Output of a DFT surrogate for known or invented materials (not calculations)

We ran ML-HSE06 on Sb on Ge's site in Cd2GeSiAs4 [I-4] (remark: further charges may be stable) and found that its (1+/0) charge transition level above the VBM is 1.01 eV.